Machine-learning estimates for real and hypothetical materials (not simulated directly).

| Formula | Space group | System | Theory | Remark | Result |
|---|---|---|---|---|---|
| Ba4ZrO6 | R-3c, #167 | V(O)^×, O-rich | ML-r2SCAN | - | defect formation energy 6.55 eV |
| GaZrF7 | P21/c, #14 | - | ML-r2SCAN | - | mean electron mass 7.8 electron masses |
| Sc3IrGe3(1 1 1) slab | Pnma, #62 | - | ML-r2SCAN | - | surface energy 1.48 J/m² |
| BaAu4As2 | C2/m, #12 | - | ML-r2SCAN | - | bulk modulus 60 GPa |
| NaLaSiSe4 | P21, #4 | - | ML-r2SCAN and r2SCAN+rVV10 | - | electronic permittivity 5.45 |
| Au with Zr in solid solution (900 K) | - | - | ML-r2SCAN | - | free energy of segregation to grain boundaries -0.18 eV |
| Si (100)/IrGa interface, with Au segregation | - | - | ML-r2SCAN with HSE06 band edges | this method failed a lab check | electron barrier 0.66 eV |
| KGeClF2 | P21/m | - | ML-r2SCAN | - | hole mass 1.94 m_e |
| Cs4HfO4 | P21/c, #14 | - | ML-r2SCANh | - | electronic permittivity 2.96 |
| RbAsO3 | P-1, #2 | - | ML-r2SCAN | - | mean lattice thermal conductivity with one isotope of each element at 300 K by the Boltzmann equation in r2SCAN 0.64 W/(m K) |
| β-Al0.5Ga1.5O3/β-In0.5Ga1.5O3 on β-Ga2O3(010) | - | - | an ML model of a dielectric-dependent hybrid + spin-orbit coupling | this method failed a lab check | hole barrier from the first layer into the second 0.02 eV |
| Co2RhSi2 | P4/mbm, #127 | - | ML-r2SCAN | - | predicted band gap 0.00 eV |
| Zn0.875Cd0.125Se0.6875Te0.3125/In0.375Al0.625As heterostructure (substrate: Ge(110)) | - | - | ML-HSE06 + spin-orbit coupling | this method failed a lab check | hole barrier from the first layer into the second -0.20 eV |
| Sn2Al3 | R-3m | - | ML-revTPSS | - | predicted band gap 0.00 eV |
| Pb4Al2Te7 | Pc, #7 | - | ML-r2SCAN+rVV10 | - | shear modulus 12.8 GPa |
| Sr4AgSn3 | Pmm2, #25 | - | ML-r2SCAN | - | mean linear thermal expansion at 300 K 16.0 ppm/K |